Approximate values from a learned model

ML-r2SCAN+rVV10 run on TiS2(0001) covered by monoclinic ZrO2(11-1) (remark: this method failed a lab check) finished: work of separation = 0.4 J/m²
ML-r2SCAN+rVV10 with HSE06 band edges run on BaS(100)/ScAuSn(110), coincidence cell 2 finished: valence offset (film less substrate) = -2.9 eV
ML-r2SCAN+rVV10 run on PSeS glass (atomic ratio P:Se:S = 28:43:29) (remark: a learned potential made the glass) finished: formation energy = 0.0 eV/atom
an ML model of a learned potential run on GaAsSbTe glass (atomic ratio Ga:As:Sb:Te = 42:45:8:5) finished: density = 5.0 g/cm³
an ML model of a dielectric-dependent hybrid with spin–orbit coupling run on Ba0.5Pb0.5Hf0.25Ge0.75O3/Sr0.5Ca0.5ZrO3 on BaTiO3(001) (remark: this method failed a lab check) finished: electron barrier from the first layer into the second = 1.9 eV
ML-r²SCAN run on LiClO3 [#173] finished: static dielectric constant = 5.6
ML-HSE06 with spin–orbit coupling run on junction between ZnxMg1−xTe (x = 0.75) and InAs on GaSb(001) (remark: this method failed a lab check) finished: electron barrier from the first layer into the second = -1.6 eV
ML-r2SCAN+rVV10 run on VS2–single-layer SnSe2 interface finished: unrelaxed work of separation = 0.3 J/m²
ML-HSE06 with spin–orbit coupling run on In0.5Ga0.5As0.9375Sb0.0625/In0.125Al0.875As0.6875Sb0.3125 on In0.5625Al0.4375As(001) (remark: this method failed a lab check) finished: electron barrier from the first layer into the second = 0.9 eV
ML-r²SCAN run on Y3Rh2Ga9 [#71] finished: formation energy = -0.7 eV/atom
ML-r²SCAN run on amorphous Hf13Te38Se49 (remark: a learned potential made the glass) finished: static dielectric constant = 22
ML-r²SCAN run on amorphous Si44Y30Al26 oxynitride with 31% N (remark: a learned potential made the glass) finished: static dielectric constant = 11
ML-r2SCAN+rVV10 run on CuRhO2(01-12) covered by InTaO4(010) (remark: this method failed a lab check) finished: work of separation = 1.7 J/m²
ML-r2SCAN+rVV10 with HSE06 band edges run on CuAu(101) on LiYF4(101) (scheelite structure) finished: electron barrier = 4.5 eV
ML-r2SCAN and r2SCAN+rVV10 run on Ru3Al2Si3 [P-4n2] finished: electronic permittivity = 21
ML-r²SCAN run on Ni host with Ca solute at T = 700 K finished: free energy of segregation to grain boundaries = -1.6 eV
ML-r2SCAN+rVV10 run on Li2La2Zn15 [#166] finished: shear modulus = 47 GPa
ML-r²SCAN run on Na2AgGdF6 [#146] finished: electron effective mass = 0.6 m_e
ML-HSE06 run on InP5O14 [#53] finished: predicted band gap = 6.7 eV
ML-GGA-PBEsol run on Ca3Ga2Si2 [C2/m] finished: shear modulus = 36 GPa
ML-r²SCAN run on Ru3Re/a-HfO2 stack (remark: a learned potential made the glass) finished: unrelaxed work of separation = 2.1 J/m²
ML-r2SCAN+rVV10 run on amorphous Hf71Zr23La6 oxynitride with 41% N (remark: a learned potential made the glass) finished: Young's modulus = 152 GPa
ML-r²SCAN run on Ag host with F solute at T = 900 K finished: free energy of segregation to grain boundaries = -0.6 eV
ML-r2SCAN+rVV10 with HSE06 band edges run on MgI2(0001)/MgMoO4(110) finished: valence offset (film less substrate) = 1.3 eV